ML estimates for possibly hypothetical materials

KAcN2H2 (space group Cm), temperature: 300 | ML-DFT (r2SCAN) | directionally averaged lattice thermal conductivity κ_l at 300 K for a monoisotopic composition (Peierls–Boltzmann equation, r2SCAN): 3.01 W/m-K
monolayer Bi2Te3 on TaN(110) | ML-r2SCAN+rVV10 with HSE06 band edges (remark: this method failed a lab check) | barrier height Φ_Bn: -0.68 eV
Zn3MoO6 (space group P2_12_12_1) | ML-DFT (r2SCAN) | static dielectric constant κ: 22.7
SrBi2NiSe5 (space group Cmcm) | ML-DFT (r2SCAN) | electron effective mass: 1.00 m0
La4SnSbSe2(100) slab (space group P2/m) | ML-r2SCAN+rVV10 | workfunction: 3.27 eV
Ba6AgIn3 (space group P21/m), (001) surface | ML-DFT (r2SCAN) | γ_surf: 0.43 J/m2
NaZn2AuO4(201) slab (space group C2/m) | ML-DFT (r2SCAN) | IP: 5.06 eV
melt-quenched amorphous GeHfOx (Ge:Hf = 78:22) | ML-DFT (r2SCAN) (remark: a learned potential made the glass) | static relative permittivity: 8.1
PdCoO2/InAs(110) | ML-DFT (r2SCAN) | interface energy E_int: -1.38 J/m2
LaRhO3 (space group Pnma), F on O's site | ML-r2SCAN with HSE06 band edges (remark: further charges may be stable) | (0/1+) level relative to the valence band maximum: 1.59 eV
Ni2RePb (space group C2) | ML-DFT (r2SCAN) | α_V/3 at 300 K: 12.1 ppm/°C
RePt (space group R-3m) | ML-DFT (r2SCAN) | room-temperature resistivity: 17.3 micro-ohm cm
zinc germanium nitride(100) slab (space group P2_1/c), from the bulk band edges | ML-hybrid DFT (HSE06) | IP: 6.19 eV
SrLaAgSe3 (space group Pnma) | ML-hybrid DFT (HSE06) | high-frequency dielectric constant: 6.37
Fe7Co7Ge2(31-2) slab (space group C2/m) | ML-DFT (PBEsol) | workfunction: 4.93 eV
SrRh2P4(312) slab (space group I4/mmm) | ML-DFT (r2SCAN) | workfunction: 3.86 eV